Estimates from a network trained on simulations for possibly hypothetical materials (not simulated directly).

With ML-r2SCAN with HSE06 band edges, we obtain for S on O's site in MgMoO4·H2O [P-1] (in the growth that favours it most) (remark: further charges may be stable) a formation energy (E$_F$ = E$_g$/2) of 2.25 eV.